Neural-network predictions for materials that may not exist:

ML-DFT (r2SCAN) predicts that rhombohedral In1 Nb3 O24 P6 (R3) has a conduction-band effective mass of 8 m₀.
ML-r²SCAN+rVV10 predicts that Ba2SnGeAs4 (I-42m) has a formation energy of -0.7 eV/atom.